Machine-learning estimates, not calculations

crystal & space group & system & method & result \\
\hline
wurtzite aluminium nitride & P6$_3$mc & chlorine atom occupying a nitrogen lattice site paired with a hafnium atom occupying an aluminum lattice site & estimated HSE06 & association energy (positive if bound) for (Cl$_\text{N}$-Hf$_\text{Al}$)$^{••}$ formed from Cl$_\text{N}^{•}$ + Hf$_\text{Al}^{•}$ 0.19 eV \\
4H-carborundum & - & aluminum atom occupying a silicon lattice site paired with lithium in an interstitial position & estimated HSE06 & association energy (positive if bound) for (Al$_\text{Si}$-Li$_\text{i}$)$^{×}$ formed from Al$_\text{Si}$′ + Li$_\text{i}^{•}$ 0.76 eV \\